Learned estimates of DFT results for real and hypothetical materials.

compound, space group, theory, hole effective mass [m₀]
Rb5TbO4, Pmmn, ML-r2SCAN+rVV10, 4